Surrogate-model predictions (not simulated directly)

We ran ML-r2SCAN on La2YMo (C2/m) and found that its solar-weighted absorptance of an optically thick sample is 38 %. We ran ML-r2SCAN on Y6AgZn2 intermetallic (Immm, #71) and found that its solar-weighted absorptance of an optically thick sample is 41 %. We ran ML-r2SCAN on Au2Ag3Sn intermetallic (Cmmm, #65) and found that its solar-weighted absorptance of an optically thick sample is 22 %. When yttrium tantalum silicide (Y2TaSi2) (P4/mbm, #127) is calculated with ML-r2SCAN, the solar-weighted absorptance of an optically thick sample is 51 %. When Si2Co3In (Cmmm, #65) is calculated with ML-r2SCAN, the solar-weighted absorptance of an optically thick sample is 49 %. We ran ML-r2SCAN on platinum indium bismuth phosphide (Pt7InBi2P2) (I4/mmm, #139) and found that its solar-weighted absorptance of an optically thick sample is 36 %. When Hf5Ru4Pd intermetallic (P4/mmm, #123) is calculated with ML-r2SCAN, the solar-weighted absorptance of an optically thick sample is 45 %. When copper iridium platinum silicide (Cu2Ir3PtSi4) (I4/mmm, #139) is calculated with ML-r2SCAN, the solar-weighted absorptance of an optically thick sample is 45 %.